ML-r²SCAN+rVV10 predicts that the hexagonal La(0001)/tetragonal RbAgO(100) interface, lattice match 4 has a shortest film–substrate distance of 2.28 angstrom.
ML-r²SCAN+rVV10 gives the cubic NdSe(100)/B3 AlSb(100) interface, lattice match 2 a shortest film–substrate distance of 2.93 angstrom.
ML-r²SCAN+rVV10 predicts that the orthorhombic FeB(001)/monoclinic SrNb2O6(010) interface has a shortest film–substrate distance of 1.67 angstrom.
ML-r²SCAN+rVV10 predicts that the orthorhombic ThS2(001)/trigonal CaMg2Bi2(0001) interface has a shortest film–substrate distance of 2.45 angstrom.
ML-r²SCAN+rVV10 predicts that the cubic AlAs(110)/orthorhombic AlGaN2(100) [wurtzite (11-20)] interface has a shortest film–substrate distance of 1.86 angstrom.
ML-r²SCAN+rVV10 predicts that the B1 LiF(100)/zinc-blende BN(100) interface has a shortest film–substrate distance of 1.54 angstrom.
ML-r²SCAN+rVV10 gives the orthorhombic Ni2Si(001)/palmierite-type Ba3P2O8(0001) interface a shortest film–substrate distance of 1.95 angstrom.
ML-r²SCAN+rVV10 predicts that P-3m1 HfS2(0001) on Pmn21 AgCu2PS4(010) has a shortest film–substrate distance of 2.78 angstrom.
ML-r²SCAN+rVV10 gives the cubic ScPt3(100)/cubic InAs(111)A interface a shortest film–substrate distance of 2.46 angstrom.
ML-r²SCAN+rVV10 gives the cubic YN(100)/pyrochlore Gd2Ti2O7(100) interface a shortest film–substrate distance of 2.02 angstrom.
ML-r²SCAN+rVV10 predicts that the hexagonal MoTe2(0001)/calcium ferrite-type SrIn2O4(100) interface, lattice match 2 has a shortest film–substrate distance of 2.98 angstrom.
ML-r²SCAN+rVV10 predicts that the cubic TiW(110) [bcc (110)]/tetragonal BPO4(100) interface has a shortest film–substrate distance of 2.02 angstrom.
ML-r²SCAN+rVV10 predicts that the NaCl-type TbAs(100)/orthorhombic ZnSb(001) interface has a shortest film–substrate distance of 2.47 angstrom.
ML-r²SCAN+rVV10 predicts that the tetragonal Ba2Nb5O9(001)/cubic GeTe(100) interface has a shortest film–substrate distance of 3.11 angstrom.
ML-r²SCAN+rVV10 gives the rhombohedral LaAlO3(01-12)/cubic K2Se(111) interface a shortest film–substrate distance of 2.53 angstrom.
ML-r²SCAN+rVV10 gives the orthorhombic MgB4(100)/orthorhombic Si2N2O(110) interface, lattice match 2 a shortest film–substrate distance of 1.75 angstrom.